Approximate values: calculated results with some random noise added.

Next is a nearest-neighbor Fe(Ga)–S(O) pair in β-Ga2O3 (C2/m, #12), where approximate PBE0 puts the E_bind for Fe(Ga)^{-1} + S(O)^{0} -> (Fe(Ga)-S(O))^{-1} (positive means attraction) at 0.3 eV.
For a nearest-neighbor V(O)–H(i) pair in sinoite (Si2N2O), we find the approximate PBE0 (-1/-2) defect level above the top of the valence band to be about 6.91 eV.
Within approximate r²SCAN+rVV10 with HSE06 band edges, the ΔEc (film relative to the substrate) for Cmm2 V2MoO8(010) on P-3m1 HfS2(0001) comes to -1.12 eV.
At the approximate r2SCAN level, the solute–vacancy binding energy Eb (Eb > 0 for attraction) for migration of the Ga(Mo)–V(Mo) pair in Mo (Im-3m, #229, bcc) is 0.2 eV.
The approximate HSE06 result for the E_bind for neutral pair from neutral constituents (positive means attraction) of B on Si's site next to interstitial C in diamond cubic Si (Fd-3m) is 2.15 eV.
Q: What is the approximate HSE06 migration barrier in the (0 0 1) plane for migration of the Li(Be)–V(Be) pair in Be1 O1 (P63mc, #186, wurtzite, q = -3) (remark: The guest and the vacancy have formal charges of one sign, so they may repel, and be kept together only by the definition)? A: 1.57 eV.
Note that the approximate r²SCAN+rVV10 interface separation energy for P63/mmc AuSn(0001) on P4/mmm NbIr(100) is about 3.5 J/m².
The E_mig for 3D diffusion for Fe diffusing interstitially in Cu2 O1 (Pn-3m, #224, cuprite, q = +1, unpaired electrons: 3) (remark: The search reached its limit of time before it had tried every likely hop, so a lower path is likelier than usual; The lowest form's or the saddle's largest moves, in the smaller cell and then in HSE06, add up to over 0.8 Å, so HSE06's value is less sure), according to approximate r2SCAN, is about 0.48 eV.
The short answer is that the approximate r²SCAN with HSE06 band edges Schottky barrier height for holes for La4Rh3 on InGaP2(001) (remark: this method failed its lab check) is about 1.31 eV.
